Learned estimates of DFT results for known or invented materials.

ML-r²SCAN+rVV10 predicts that the (100) facet of KLiAgSbS₄ (space group P-42₁m) has a γ_surf of 0.35 J/m².
ML-DFT-r2SCAN gives the (001) facet of KTi₂₂N₂₂ (space group P4/mmm) a γ_surf of 0.19 J/m².
ML-DFT-r2SCAN predicts that the (100) facet of LiPSe (space group Pnma) has a γ_surf of 0.22 J/m².
ML-DFT-r2SCAN gives the (100) facet of Ac₂CuSbTe₅ (space group Pnma) a γ_surf of 0.38 J/m².
ML-DFT-r2SCAN predicts that the (110) surface of TaMo7Ge4Sb12 (space group P4/mmm) has a γ_surf of 1.24 J/m².
ML-DFT-r2SCAN predicts that the (10-11) facet of Cu₃InO₆ (space group R-3) has a γ_surf of 0.88 J/m².
ML-DFT-PBEsol gives the (10-11) facet of AuTa (space group P-6m2) a γ_surf of 2.02 J/m².
ML-DFT-r2SCAN predicts that the (015) facet of LaGa₄Al₂ (space group Immm) has a γ_surf of 0.81 J/m².
ML-r²SCAN+rVV10 predicts that the (011) surface of TlS (space group Immm) has a γ_surf of 0.30 J/m².
ML-DFT-r2SCAN gives the (131) facet of Nd₃Dy₂Si₁₀Rh₅ (space group Cmcm) a γ_surf of 1.43 J/m².
ML-DFT-r2SCAN predicts that the (10-10) facet of Pt₃Bi₈ (space group R-3) has a γ_surf of 0.53 J/m².
ML-DFT-r2SCAN gives the (001) facet of Sc₂AuAs (space group Cmcm) a γ_surf of 1.08 J/m².